According to ML-HSE06, orthorhombic YAl₂O₅ in Pbam has an electronic dielectric constant of 3.45.
According to ML-r2SCAN+rVV10 with HSE06 band edges, a film of CaSnO₃(010) (Pnma) on Ba₂TiO₄(010) (P2₁/c) has an E_v(film) - E_v(substrate) of -0.44 eV.